# Properties predicted by machine learning for materials that may not exist (not calculations)

Q: What does ML-r2SCAN give for YAu on Ge(110)?
A: The interface energy is -0.2 J/m².